Neural-network predictions for possibly hypothetical materials (not first-principles results)

Sr2AuGa2 in C2/m by ML-r2SCAN → resistivity–mean free path product (ρλ) 26 ×10⁻¹⁶ Ω m²
cubic Pt₂PTe in Pm3̄m by ML-r2SCAN → resistivity–mean free path product (ρλ) 9 ×10⁻¹⁶ Ω m²
trigonal Pt₂AuTe₆ in P3̄1m by ML-r2SCAN+rVV10 → resistivity–mean free path product (ρλ) 22 ×10⁻¹⁶ Ω m²
tetragonal YCu₅Ag₄ in P4/mmm by ML-r2SCAN → resistivity–mean free path product (ρλ) 12 ×10⁻¹⁶ Ω m²
orthorhombic La₁₂MgGe₅ in Immm by ML-r2SCAN → resistivity–mean free path product (ρλ) 46 ×10⁻¹⁶ Ω m²
monoclinic CaLa₃Tl₄Ni₉H₃Pd₁₁ in C2/m by ML-r2SCAN → resistivity–mean free path product (ρλ) 27 ×10⁻¹⁶ Ω m²
orthorhombic NbAg₂In₃ in Immm by ML-r2SCAN → resistivity–mean free path product (ρλ) 20 ×10⁻¹⁶ Ω m²
monoclinic Sc₅Ag₄ in C2/m by ML-r2SCAN → resistivity–mean free path product (ρλ) 24 ×10⁻¹⁶ Ω m²
orthorhombic LaRh₅Zn₇ in Imm2 by ML-r2SCAN → resistivity–mean free path product (ρλ) 18 ×10⁻¹⁶ Ω m²
tetragonal Fe₂Ni₃Ir₅ in P4/mmm by ML-r2SCAN → resistivity–mean free path product (ρλ) 10 ×10⁻¹⁶ Ω m²
rhombohedral Ca₂InPd₉ in R3̄m by ML-r2SCAN → resistivity–mean free path product (ρλ) 18 ×10⁻¹⁶ Ω m²
CaScZn2In2 in P3m1 by ML-r2SCAN → resistivity–mean free path product (ρλ) 21 ×10⁻¹⁶ Ω m²
monoclinic Hf₆B₄Au in P2/m by ML-r2SCAN → resistivity–mean free path product (ρλ) 20 ×10⁻¹⁶ Ω m²
orthorhombic Y₄AgCu₃ in Pmm2 by ML-r2SCAN → resistivity–mean free path product (ρλ) 17 ×10⁻¹⁶ Ω m²
triclinic La₂CGe in P1 by ML-r2SCAN → resistivity–mean free path product (ρλ) 56 ×10⁻¹⁶ Ω m²
Ba2Y4Ga3Cu9Pt in P-4m2 by ML-r2SCAN → resistivity–mean free path product (ρλ) 19 ×10⁻¹⁶ Ω m²